We used a machine-learned model to estimate what the named method would give for every value below; these are not calculations or measurements. Some random noise has been added.

For the E_bind (neutral pair from neutral constituents, isolated defects minus complex) for the boron-cobalt pair (B_i–Co_i) in θ-aluminium oxide, the ML-estimated HSE06 value is about 2.3 eV.
The predicted E_bind (isolated defects minus complex) for neutral defects for the complex formed by yttrium on a lattice site and an oxygen interstitial in diamond cubic Si, using ML-estimated HSE06, is about 1.3 eV.
Note that the ML-estimated r2SCAN segregation energy (negative when the best interface site is more stable than a site inside the semiconductor) for the S-on-Si substitution at the Si(110) face beneath a layer of Ni3Ge (remark: an idealized interface) is about -2.2 eV.
For a system consisting of the Ga(010)-on-AlF3(10-10) interface carrying 12.5 atoms/nm² of P (remark: this method failed a lab check: a work of adhesion's change between two substrates), the ML-estimated r2SCAN+rVV10 interfacial work of separation (both surfaces relaxed, impurity retained by the one that binds it more strongly) is 0.40 J m⁻².
Property: work of adhesion (energy per area to part the interface into relaxed surfaces, leaving the impurity where the energy is lower); system: an interface holding F at 1/4 monolayer coverage between Cu(001) and V2C(111) (remark: not checked against measurements); ML-estimated r2SCAN value: 1.0 J m⁻².
We report the ML-estimated r2SCAN+rVV10 interfacial work of separation (both surfaces relaxed, impurity retained by the one that binds it more strongly) for Cr(110) deposited over N at a coverage of 0.75 ML on Y2O3(110) (remark: this method failed a lab check: a work of adhesion's change between two substrates) as 0.88 J m⁻².
According to ML-estimated r2SCAN, the interface segregation energy (referenced to the dopant inside the semiconductor, negative if the best interface site attracts it) for substitutional Mg on the Si site at an interface site in the LaCu2/Si(001) stack (remark: an idealized interface) equals about -3.04 eV.
Method: ML-estimated HSE06; property: binding energy (positive if they attract) (between neutral defects); structure: Sb on O's site next to interstitial Pt in rutile GeO2 (P42/mnm); value: about 3.09 eV.
We consider Cr_{B}–Va_{N} in c-boron nitride, for which the ML-estimated HSE06 binding energy (positive if they attract) (between neutral defects) is 2.5 eV.
When the W-Zr pair (W(i)–Zr(i)) in InGaZnO4 (P2/m, ordered alloy) is treated with ML-estimated HSE06, the binding energy (positive if bound) for neutral defects is -0.06 eV.
Entry for Ba on Ge's site next to Cu on Ge's site in diamond-cubic Ge (Fd-3m): ML-estimated HSE06 binding energy (positive if they attract) (between neutral defects) = 1.8 eV.
For a system consisting of substitutional As at the interface of Si(111) with an overlayer of Cd (remark: an idealized interface), the ML-estimated r2SCAN interface segregation energy is -0.78 eV.
For reference, the ML-estimated HSE06 binding energy (positive if they attract) (between neutral defects) for Li_C–V_C in C (Fd-3m) is 5.7 eV.
In the ML-estimated r2SCAN+rVV10 description of an overlayer of Ag(111) on rutile-type GeO2(101) with 6.5 atoms of F per square nanometre at the buried interface (remark: this method failed a lab check: a work of adhesion's change between two substrates), the relaxed work of separation (cost per unit area of detaching the film, with the impurity on the more favourable face) is about 1.92 J m⁻².
The ML-estimated r2SCAN+rVV10 value of the relaxed work of adhesion for an interface holding B at 1/3 monolayer coverage between Au(111) and zinc blende-type SiC(110) (remark: this method failed its lab check) is about 2.6 J m⁻².
